Machine-learning estimates, not calculations

* film of trigonal Co2AlSi2 (11-20) on hexagonal Ti (10-10): surrogate r2SCAN+rVV10 work of separation per unit area 4.2 J m⁻²
* film of cubic ScAl3 (110) on cubic SrHg (110): surrogate r2SCAN+rVV10 work of separation per unit area 1.8 J m⁻²
* P63/mmc MgMoN2(0001) on I4/mmm SrO2(001): surrogate r2SCAN+rVV10 work of separation per unit area 2.7 J m⁻²
* Pnma CaSnO3(001) on Pm-3m SrTiO3(110): surrogate r2SCAN+rVV10 work of separation per unit area 3 J m⁻²
* film of orthorhombic SrCaSi (001) on trigonal Hf2N2S (0001): surrogate r2SCAN+rVV10 work of separation per unit area 1.1 J m⁻²
* film of cubic Mo3Ga (110) on cubic Fe3O4 (110): surrogate r2SCAN+rVV10 work of separation per unit area 3.4 J m⁻²
* Immm Ti3B4(001) on Pm-3m MgPd(100): surrogate r2SCAN+rVV10 work of separation per unit area 4.6 J m⁻²
* P-6m2 TaN(10-11) on Pnma K2SO4(001): surrogate r2SCAN+rVV10 (remark: this method failed a lab check: work of separation) work of separation per unit area 0.9 J m⁻²
* film of monoclinic Pt3Si (11-1) on tetragonal HfO2 (101): surrogate r2SCAN+rVV10 (remark: this method failed a lab check: work of separation) work of separation per unit area 1.1 J m⁻²
* film of orthorhombic GeF2 (101) on antifluorite K2S (111): surrogate r2SCAN+rVV10 work of separation per unit area 0.8 J m⁻²
* film of rhombohedral NiS (11-20) on tetragonal Pd4Se (100): surrogate r2SCAN+rVV10 work of separation per unit area 2.2 J m⁻²
* film of cubic TiRu (100) on β′-TaRu (110): surrogate r2SCAN+rVV10 work of separation per unit area 5.4 J m⁻²
* film of cubic Pd13Te3 (100) on PbFCl-type LaSF (001): surrogate r2SCAN+rVV10 (remark: this method failed a lab check: work of separation) work of separation per unit area 1.5 J m⁻²
* film of WC-type ZrTe (11-20) on cubic Ca3SnO (110): surrogate r2SCAN+rVV10 (remark: this method failed a lab check: work of separation) work of separation per unit area 1.4 J m⁻²
* R-3m KLaO2(10-14) on F-43m ScPdSb(110): surrogate r2SCAN+rVV10 work of separation per unit area 1 J m⁻²
* film of cubic LaMg (100) on hexagonal PdTe (10-10): surrogate r2SCAN+rVV10 work of separation per unit area 2.4 J m⁻²